Estimated by a model fitted to DFT

## 2H-AlN, substitutional Fe on the Al sublattice paired with Sb on the Al site
estimated HSE06 results
remark: shallow levels aren't counted
transition level below conduction band (0/-1): 1.52 eV

## HfSiO4 in I41/amd, Sn on Hf's site next to a vacancy of Si
ML-estimated HSE06 results
remark: shallow levels aren't counted
depth of the +1/0 level below the CBM: 6.65 eV

## hexagonal La2O3, B substituting for La adjacent to a single B atom replacing La
surrogate HSE06 results
remark: shallow levels aren't counted
energy of the 0/-2 transition below the conduction band bottom: 0.96 eV

## C-type Y2O3, Nb on Y's site next to Y on O's site
estimated HSE06 results
remark: shallow levels aren't counted
E_C − ε(+2/+1): 2.39 eV

## cubic In2O3, S_O substitution beside F replacing an O atom
ML-predicted HSE06 results
remark: shallow levels aren't counted
ε(+3/+1) measured down from the conduction band edge: 1.37 eV

## α-quartz GeO2 in P3121, P on Ge's site next to Zn on Ge's site
ML-estimated HSE06 results
remark: shallow levels aren't counted
transition level below conduction band (+1/0): 4.08 eV

## ceria (CeO2) in Fm-3m, P in place of one Ce atom beside a N_O substitution
ML-estimated HSE06 results
remark: shallow levels aren't counted
+5/+4 thermodynamic level below the CBM: 2.27 eV

## polar orthorhombic HfO2, N_O-Te_O complex
ML-predicted HSE06 results
remark: shallow levels aren't counted
depth of the +1/-1 level below the CBM: 3.39 eV